Surrogate-model predictions.

[ML-r²SCAN+rVV10] La2Te3 (Fdd2): CBM effective mass = 0.58 m₀
[ML-r²SCAN+rVV10] NbO2I (Cmce): CBM effective mass = 0.81 m₀
[ML-r2SCAN] RaAl2As2O7 (R32): CBM effective mass = 1.60 m₀
[ML-r2SCAN] RbLa2Ti2NbO10 (P4mm): CBM effective mass = 0.73 m₀